# ML estimates (not simulated directly)

Within ML-r2SCAN and r2SCAN+rVV10, BaGaFeS₄ in #154 is found to have an optical permittivity ε_opt of 5.78.

CuMn(CO₃)₂ in #14 was studied in ML-r2SCAN+U and HSE06, where its optical permittivity ε_opt equals 3.43.

Lu3Ga8Bi3Pt2O25 in Pnc2 was studied in ML-DFT (r2SCAN), where its electronic part of the relative permittivity at the r²SCAN level equals 5.07.

Within ML-r2SCAN0, Mg₂Ge₃O₈ in #1 is found to have an optical permittivity ε_opt of 3.08.

Within ML-hybrid DFT (HSE06), Lu₂HgO₄ in #12 is found to have an optical permittivity ε_opt of 4.19.

Within ML-DFT (r2SCAN), Be4ZnSi2Ge3As10 in P-421m is found to have an electronic part of the relative permittivity at the r²SCAN level of 11.1.

Within ML-DFT (r2SCAN), MgTiRhGa in F-43m is found to have an electronic part of the relative permittivity at the r²SCAN level of 23.1.

Rb6UO6 in R-3m was studied in ML-hybrid DFT (HSE06), where its optical permittivity ε_opt equals 2.89.